crystal  space group  functional  remark  estimated energy gap [eV]
Ac₂DyGaSn  P6₃mc  ML-r²SCAN  4f levels left out  0.00